Estimates for ideal, clean interfaces

Calculations on LaCuO2(01-12) with a RbHoSe2(11-20) overlayer with surrogate r2SCAN+rVV10 yield an ideal work of separation of 0.89 J/m2.

With surrogate r2SCAN+rVV10, we obtain for CaF2(110) with a Ti6Ge5(010) overlayer (remark: this method failed a lab check: work of separation) an ideal work of separation of 1.19 J/m2.

Calculations on Sb(0001) on Li2O(111) (antifluorite structure) with surrogate r2SCAN+rVV10 (remark: this method failed a lab check: a work of adhesion's change between two substrates) yield an ideal work of separation of 0.29 J/m2.

With surrogate r2SCAN+rVV10, we obtain for Y3Ge5(001) with a LaRh(010) overlayer an ideal work of separation of 2.01 J/m2.

Calculations on Li3Sb(110) with an YH2(110) overlayer with surrogate r2SCAN+rVV10 (remark: this method failed a lab check: work of separation) yield an ideal work of separation of 1.07 J/m2.

Calculations on SrTiO3(100) with a NiSb2(010) overlayer with surrogate r2SCAN+rVV10 (remark: this method failed a lab check: work of separation) yield an ideal work of separation of 0.7 J/m2.

Calculations on CaMg2N2(0001) with a PdSb2(111) overlayer with surrogate r2SCAN+rVV10 (remark: this method failed a lab check: work of separation) yield an ideal work of separation of 1.2 J/m2.

Calculations on Nb2AlC(10-10) with a Pd2B(010) overlayer with surrogate r2SCAN+rVV10 yield an ideal work of separation of 3.23 J/m2.

Calculations on Fm-3m Ni(100) on Fm-3m NaBr(110) with surrogate r2SCAN+rVV10 (remark: this method failed a lab check: work of separation) yield an ideal work of separation of 0.72 J/m2.

With surrogate r2SCAN+rVV10, we obtain for La2O2Se(01-11) with a TaNi2(001) overlayer (remark: this method failed a lab check: work of separation) an ideal work of separation of 1.64 J/m2.

Calculations on TiAl(101) on HfN(001) (rock salt structure) with surrogate r2SCAN+rVV10 (remark: this method has passed no lab check, and failed one on pairs that react) yield an ideal work of separation of 2.56 J/m2.

Calculations on CuGaS2(101) with a Nb4O5(100) overlayer with surrogate r2SCAN+rVV10 (remark: this method failed a lab check: work of separation) yield an ideal work of separation of 2.21 J/m2.